## Bi(0001) on ZnTiO3(0001) (ilmenite structure)
ML-r2SCAN+rVV10 with HSE06 band edges results
electron barrier: 2.25 eV

## RuAl(110) on top of rutile-type SiO2(100)
ML-r2SCAN+rVV10 with HSE06 band edges results
electron barrier: 2.64 eV

## NiAl(110) on Ga2O3(11−20) (corundum structure)
ML-r2SCAN+rVV10 with HSE06 band edges results
electron barrier: 0.46 eV

## Ni(001) on SrO(110) (rock salt structure)
ML-r2SCAN+rVV10 with HSE06 band edges results
electron barrier: 1.73 eV

## Bi(0001) on Si-ended La2SiO5(010) (X1 oxyorthosilicate structure)
ML-r2SCAN+rVV10 with HSE06 band edges results
electron barrier: 2.64 eV

## Pd(111) on Si3N4(10−10) (α-silicon nitride structure)
ML-r2SCAN+rVV10 with HSE06 band edges results
electron barrier: 4.43 eV

## Bi(0001) on top of α-cristobalite-type SiO2(001)
ML-r2SCAN+rVV10 with HSE06 band edges results
electron barrier: 3.04 eV

## Sn(100) on top of PbF2(110)
ML-r2SCAN+rVV10 with HSE06 band edges results
electron barrier: 2.25 eV

## Pt(001) on top of CaO(001)
ML-r2SCAN+rVV10 with HSE06 band edges results
electron barrier: 3.09 eV

## CuAu(101) on top of YAlO3(100)
ML-r2SCAN+rVV10 with HSE06 band edges results
electron barrier: 3.61 eV

## RuAl(110) on SrO(110) (rock salt structure)
ML-r2SCAN+rVV10 with HSE06 band edges results
electron barrier: 1.50 eV

## CuZn(110) on CdF2(110) (fluorite structure)
ML-r2SCAN+rVV10 with HSE06 band edges results
electron barrier: 0.55 eV